# Predictions of a model fitted to DFT for real and hypothetical materials (not simulated directly)

compound & space group & case & functional & remark & result \\
\hline
C7H12O6 & P21 & - & ML-r2SCAN+D4 & - & shear modulus of elasticity 8.1 GPa \\
InAs/AlAs0.8125P0.1875 on InP(001) & - & - & ML-HSE06 with spin–orbit coupling & this method failed a lab check & conduction band offset (AlAs$_{0.8125}$P$_{0.1875}$ relative to InAs) 0.70 eV \\
FeP$_{3}$S$_{4}$ & P$\bar{1}$, no. 2 & (Fe_P + P_Fe) defect complex, charge: 0 & ML-r2SCAN & - & total energy change on exchanging the positions of two nearby atoms 2.75 eV \\
Ge–Tm$_{2}$O$_{3}$ interface & - & - & ML-r2SCAN with hybrid band edges, after melting in r2SCAN & this method failed a lab check; 4f levels left out & conduction band offset (Tm$_{2}$O$_{3}$ relative to Ge) 2.60 eV \\
amorphous B39N49Si12 at 2.648 g/cm³ & - & - & ML-r2SCAN+rVV10 & a learned potential made the glass & Young's modulus E 247 GPa \\
intermetallic Ca$_{2}$PdIn & R3m, no. 160 & - & ML-r2SCAN+rVV10 & - & heat of formation -0.55 eV/atom \\
B2SeS2 & C2/c & (010) surface & ML-r2SCAN+rVV10 & - & ionization energy 5.81 eV \\
Ge2IrPtMg4 & Amm2 & - & ML-r2SCAN & - & K$_{0}$ 100 GPa \\
NbTiZrO$_{x}$ glass (Nb:Ti:Zr = 47:43:10) & - & - & ML-r2SCAN & a learned potential made the glass & zero-frequency dielectric constant 27.1 \\
Tl$_{2}$GeBr$_{6}$(110) & Fm$\bar{3}$m, no. 225 & - & ML-r2SCAN & - & surface formation energy 0.08 J m⁻² \\
LaY$_{2}$B$_{6}$ (lanthanum yttrium boride) & R$\bar{3}$m, no. 166 & - & ML-r2SCAN & without LO-TO splitting & ω$_{max}$(Γ) 786 cm^-1 \\
NbCoB$_{2}$ (niobium cobalt boride) & Pnma, no. 62 & - & ML-r2SCAN & without LO-TO splitting & ω$_{max}$(Γ) 749 cm^-1 \\